P3 Pd2 Pt2 Y2 (I4̄m2), (114) surface by ML-DFT (r2SCAN) -> WF 4.27 eV
TmY3Se3S3 (I213) by ML-DFT (r2SCAN) -> Tr(κL)/3 of the isotopically pure material at 300 K (BTE, r2SCAN functional) 2.31 W/m·K
SiO₂/HfO₂ (amorphous, oxide dipole layer with La/Ag = 75/25) by ML-DFT (r2SCAN) (remark: a learned potential made the glass; this method failed a lab check; the HfO2 is largely crystalline) -> Vt shift -0.815 V
P63/mmc Ti3Al(10-10) on P63mc AlN(10-10) by ML-r2SCAN+rVV10 with HSE06 band edges (remark: this method failed a lab check) -> ΦBn 2.38 eV